junction between β-AlGaO3 and β-Ga1.25Al0.75O3 on a (−201) β-Al0.25Ga1.75O3 substrate / an ML model of a dielectric-dependent hybrid with spin–orbit coupling (remark: this method failed a lab check) / valence band offset ΔEv (positive if lower in the second layer): -0.1 eV
AcAuNpO6 [P4] / ML-DFT (r2SCAN) / effective mass of electrons: 5 m_0
amorphous hafnium aluminum niobium oxide (Hf0.67Al0.3Nb0.03O1.865) / ML-r²SCAN with HSE06's shift (remark: a learned potential made the glass; this method failed a lab check) / predicted Tauc gap: 4.9 eV
Mg2ScO2(AsO4) [C2/c] / ML-DFT (r2SCAN) / predicted electronic band gap: 4.1 eV